Estimated by a model fitted to DFT

| Formula | Space group | System | Functional | Remark | Result |
|---|---|---|---|---|---|
| 2H-MoS2 | P63/mmc | vacancy of S next to interstitial Cr | surrogate HSE06 | shallow levels aren't counted | trap level E_t − E_v (0/+) 0.22 eV |
| silicon | - | Cl-Sb pair (Cl_Si–Sb_Si) | ML-HSE06 | shallow levels aren't counted | trap level E_t − E_v (0/+) 0.85 eV |
| o-hafnium dioxide | #29 | W-Ni pair (W_Hf–Niᵢ) | estimated HSE06 | shallow levels aren't counted | trap level E_t − E_v (5−/4−) 5.71 eV |
| 4H-silicon carbide | - | Cu-P pair (Cu_Si–P_C) | ML-estimated HSE06 | shallow levels aren't counted | trap level E_t − E_v (−/0) 0.98 eV |
| h-BN | P63/mmc | Mg on B's site next to Na on B's site | estimated HSE06 | shallow levels aren't counted | trap level E_t − E_v (−/0) 2.07 eV |
| gallium(III) nitride | - | Na-W pair (Na_Ga–W_Ga) | ML-estimated HSE06 | shallow levels aren't counted | trap level E_t − E_v (−/0) 2.76 eV |
| alpha-Al2O3 | R-3c | vacancy of O next to interstitial K | ML-HSE06 | shallow levels aren't counted | trap level E_t − E_v (+/2+) 3.19 eV |
| aluminum nitride | - | As-vacancy pair (As_N–V_Al) | surrogate HSE06 | shallow levels aren't counted | trap level E_t − E_v (+/2+) 1.46 eV |
| hafnium orthosilicate | #141 | hafnium–silicon divacancy (V_Hf–V_Si) | surrogate HSE06 | shallow levels aren't counted | trap level E_t − E_v (5−/4−) 3.71 eV |
| quartz (silicon dioxide) | #154 | Sr-Zr pair (Sr_Si–Zr_Si) | ML-predicted HSE06 | shallow levels aren't counted | trap level E_t − E_v (0/+) 0.97 eV |
| MgO | Fm-3m | Al on Mg's site next to Te on O's site | surrogate HSE06 | shallow levels aren't counted | trap level E_t − E_v (−/+) 6.48 eV |
| monoclinic gallia | - | P-Si pair (P_O–Si_O) | ML-estimated HSE06 | shallow levels aren't counted | trap level E_t − E_v (−/+) 2.98 eV |
| ordered Hf₀.₅Zr₀.₅O₂ | #7 | Ba-W pair (Ba_Zr–W_Hf), ordered alloy | surrogate HSE06 | shallow levels aren't counted | trap level E_t − E_v (3−/2−) 5.02 eV |
| c-indium sesquioxide | - | Al-Mn pair (Al_In–Mnᵢ) | ML-estimated HSE06 | shallow levels aren't counted | trap level E_t − E_v (2+/3+) 1.4 eV |